Estimates, from a fitted model

For each compound: ML-estimated volume per atom V₀ [Å³]; ML-estimated bulk modulus [GPa]; ML-estimated point of fusion [K]; ML-estimated thermal conductivity [W/(cm K)]; ML-estimated formation enthalpy [eV/atom]
zinc palladium oxide (ZnPd3O4) | 11.35 205 1500 0.103 -0.88
Li2Ni3P2H2O10 | 9.60 88 1300 0.0356 -1.98
Ag3Mg3LuSb2As2 | 22.2 61 1200 0.0230 -0.53
C9H6O3Se | 10.85 13.1 500 0.0240 -0.20